Machine-learning estimates, not calculations

When orthorhombic Mo2C (101) grown on fluorite-type PrH2 (111) is calculated with surrogate r²SCAN+rVV10, the ideal work of separation (W_sep) is 2.73 J/m². When pyrite-type PdSb2 (110) grown on fcc Pt (110) is calculated with surrogate r²SCAN+rVV10, the ideal work of separation (W_sep) is 3.27 J/m². When hexagonal NbN (10-12) grown on orthorhombic Ni2Ge (001) is calculated with surrogate r²SCAN+rVV10, the ideal work of separation (W_sep) is 4.21 J/m². When tetragonal Y2BiO2 (103) grown on A15 Nb3Au (100) is calculated with surrogate r²SCAN+rVV10, the ideal work of separation (W_sep) is 2.05 J/m².